Neural-network predictions.

## a-Ge–Sb–Se–S (6 at.% Ge, 12 at.% Sb, 66 at.% Se and 16 at.% S)
an ML model of a learned potential results
ρ_mass: 4.14 g cm⁻³

## a-Ge–As–Te–S (14 at.% Ge, 12 at.% As, 22 at.% Te and 52 at.% S)
an ML model of a learned potential results
ρ_mass: 3.49 g cm⁻³

## a-TeAlYON (21.2 at.% Te, 12.1 at.% Al, 3.3 at.% Y, 58.9 at.% O and 4.4 at.% N)
an ML model of a learned potential results
ρ_mass: 4.27 g cm⁻³

## amorphous Ta49Si39Al12 oxynitride with 17% N
an ML model of a learned potential results
ρ_mass: 5.00 g cm⁻³

## a-As–Sb–Te–Se (34 at.% As, 27 at.% Sb, 33 at.% Te and 6 at.% Se)
an ML model of a learned potential results
ρ_mass: 5.60 g cm⁻³

## amorphous Ge49Ga11Te40
an ML model of a learned potential results
ρ_mass: 5.19 g cm⁻³

## amorphous silicon magnesium yttrium oxide (Mg/(Si+Mg+Y) = 0.25, Y/(Si+Mg+Y) = 0.19)
an ML model of a learned potential results
ρ_mass: 3.05 g cm⁻³

## amorphous bismuth aluminum oxide (Bi0.71Al0.29O1.5)
an ML model of a learned potential results
ρ_mass: 5.29 g cm⁻³

## a-Ge–Si–Te–Se (32 at.% Ge, 25 at.% Si, 10 at.% Te and 33 at.% Se)
an ML model of a learned potential results
ρ_mass: 4.13 g cm⁻³

## amorphous silicon aluminum titanium oxide (Al/(Si+Al+Ti) = 0.36, Ti/(Si+Al+Ti) = 0.06)
an ML model of a learned potential results
ρ_mass: 2.39 g cm⁻³

## a-TaSiON (20.9 at.% Ta, 12.3 at.% Si, 46.8 at.% O and 20 at.% N)
an ML model of a learned potential results
ρ_mass: 5.76 g cm⁻³

## a-Ge–Te–S (17 at.% Ge, 24 at.% Te and 59 at.% S)
an ML model of a learned potential results
ρ_mass: 3.37 g cm⁻³